Estimated by a model fitted to DFT

With estimated HSE06, we obtain for the Ca_Hf-Te_O complex in monoclinic HfO2 (space group P21/c) (remark: shallow levels aren't counted) a CBM-referenced depth of ε(+4/+2) of 4.28 eV.